Machine-learning estimates for materials that may not exist

- BL SrHI: ML-r²SCAN+rVV10 (remark: this method failed a lab check) reversible work of separation per unit interface area 0.251 J m-2
- Al2Si7C7N2 (space group P6_3mc, hexagonal): ML-r²SCAN+rVV10 (remark: without LO-TO splitting) highest Γ-point phonon frequency 963 cm-1
- ZnReO3F3 (space group Pmn2_1, orthorhombic): ML-r²SCAN+rVV10 hole mass 5.7 m₀
- yttrium scandate (space group Ibca, orthorhombic), Mg-on-Sc substitution: ML-DD-RSH-CAM (remark: further charges may be stable) charge-state transition level (-/0) referenced to the VBM 1.98 eV